Estimates, from a fitted model

Table. ML-estimated formation enthalpy [eV/atom].
Na3Re3Si2O16 | -2.1
AlH2 | 0.00
AlIO | -2.2
NbTlCl4O5 | -1.2
Al21C10CuN10 | -0.9
Cr0.4Rh0.6Si2 | -0.40
Gd2Ba3As4O16 | -2.6
Tl2Ce (P6/mmm, no. 191) | -0.43
Bi2Sn4Te7 | -0.30
NbN0.9506B0.0294 | -1.1
Ni3SmSr2O7 | -2.3
IrSe | -0.17
In3Se5 | -0.57
P2S3 | -0.25
RhLiCs2Cl6 | -1.7
Al2Cl3 | -1.4
RhBr3 | -0.59
CeIn | -0.58
K2SeO3 | -1.7
Pb2SI2 | -0.55
GeZr3 | -0.62
NbAl0.9Cu1.1 | -0.30
Cu3SeO6 | -0.9
BiS0.52Se0.48I | -0.38
CuKS2 (I-42d, no. 122) | -0.68
CrS2 | -0.76
Mg3P5 | -0.56
VCl5 (C2/m) | -1.1
Ba7O | -0.65
SrNi2 | -0.09
IrLuO3 | -2.3
Mo0.2W0.8N0.98 | -0.32